Rough figures, taken from calculations and perturbed at random

approximate HSE06 gives a nearest-neighbor pair of N on the Te site and a N_Te substitution in ZnTe (F-43m) (remark: a lower state of N_Te–N_Te(-1) may be missing) a neutral-state association energy of -0.13 eV.
approximate HSE06 gives O replacing a S atom beside O in place of one S atom in 2H-MoS2 (P63/mmc) a binding energy (positive if they attract) (O_S(0) + O_S(0) → O_S–O_S(0)) of 0.41 eV.
approximate HSE06 predicts that oxygen substituting for nitrogen paired with interstitial hydrogen in sinoite (Si2N2O) has a binding energy for all-neutral constituents of 4.42 eV.
approximate HSE06 predicts that Zr substituting for Al as a nearest neighbour of Y on the Al sublattice in wurtzite AlN has a binding energy (positive if they attract) (Y_Al(0) + Zr_Al(+1) → Y_Al–Zr_Al(+1)) of -0.2 eV.
approximate HSE06 gives a H_i interstitial beside a vacant Ga site in β-Ga2O3 (remark: v_Ga–H_i can rearrange into a lower defect; the host may rearrange around v_Ga(-2); v_Ga can rearrange into a lower defect) a binding energy at E_F = mid-gap of 2.17 eV.
approximate HSE06 gives substitutional Si on the Zr sublattice next to a Ti_Zr substitution in monoclinic ZrO2 a binding energy of the 0 complex of 0.08 eV.
approximate HSE06 predicts that the Sn_Si-H_i complex in diamond cubic Si (Fd-3m) has a binding energy (positive if they attract) (between neutral defects) of -0.27 eV.
approximate HSE06 gives Ca on Al's site next to Hf on Al's site in α-Al2O3 a Fermi-level-dependent binding energy at mid-gap of 0.6 eV.
approximate HSE06 predicts that a complex of a Lu atom occupying a Hf site and an extra, interstitial Cu atom in monoclinic HfO2 (P21/c) has a pair binding energy at total charge 0 of 0.02 eV.
approximate HSE06 gives O occupying one C site and Ga on the Si sublattice on neighbouring sites in 4H-SiC a binding energy with the Fermi level at the conduction band's bottom of 0.77 eV.
approximate HSE06 gives N at a site normally held by O paired with a single H interstitial at nearest-neighbour distance in rhombohedral LaAlO3 an energy gain upon N_O(-1) + H_i(-1) → N_O–H_i(-2) of -0.51 eV.
approximate HSE06 predicts that carbon on the nitrogen site paired with magnesium replacing a boron atom in zinc-blende BN has a binding energy (positive if they attract) (C_N(-1) + Mg_B(-1) → C_N–Mg_B(-2)) of -2.13 eV.